Estimated by a model fitted to DFT

cubic Mo3Al2C (110) on top of orthorhombic KAs (001) / ML-predicted r2SCAN+rVV10 (remark: this method failed a lab check: work of separation) / work of separation: 0.98 J/m²
cubic TiIr3 (100) on top of orthorhombic CrB4 (101) / ML-predicted r2SCAN+rVV10 / work of separation: 5.29 J/m²
hexagonal Zr3Al3C5 (0001) on top of cubic Pt (100) / ML-predicted r2SCAN+rVV10 / work of separation: 4.95 J/m²
tetragonal TiGa3 (001) on top of cubic Pb (100) / ML-predicted r2SCAN+rVV10 / work of separation: 1.43 J/m²